Estimated by a model fitted to DFT

ordered Hf0.5Zr0.5O2 (#7), complex of a K interstitial and substitutional Sc on the Hf site, an ordered alloy / estimated DFT-HSE06 / binding energy (positive if they attract) (Sc_Hf(0) + K_i(+1) → Sc_Hf–K_i(+1)) 0.28 eV
wurtzite AlN, complex of a Cr interstitial and substitutional C on the N site / ML-DFT-HSE06 / binding energy (positive if they attract) (C_N(+1) + Cr_i(+2) → C_N–Cr_i(+3)) 1.39 eV
4H-SiC (P63mc), Fe on C's site next to O on C's site / ML-predicted DFT-HSE06 / binding energy (positive if they attract) (Fe_C(-1) + O_C(0) → Fe_C–O_C(-1)) 1.42 eV
m-HfO2, complex of a F interstitial and a Cu interstitial / estimated DFT-HSE06 / binding energy (positive if they attract) (Cu_i(+1) + F_i(-1) → Cu_i–F_i(0)) 0.64 eV
α-quartz SiO2 (P3221), Cd on Si's site next to Sc on Si's site / ML-DFT-HSE06 / binding energy (positive if they attract) (Cd_Si(+1) + Sc_Si(+1) → Cd_Si–Sc_Si(+2)) 1.14 eV
monoclinic Ga2O3, complex of interstitial O and a Li interstitial / ML-estimated DFT-HSE06 / binding energy (positive if they attract) (between neutral defects) 1.56 eV
c-BN, complex of an O interstitial and a Li interstitial / estimated DFT-HSE06 / binding energy (positive if they attract) (Li_i(+1) + O_i(-2) → Li_i–O_i(-1)) 2.78 eV
θ-Al2O3, complex of substitutional Sc on the Al site and substitutional Li on the Al site / ML-estimated DFT-HSE06 / binding energy (positive if they attract) (Li_Al(-2) + Sc_Al(0) → Li_Al–Sc_Al(-2)) 0.13 eV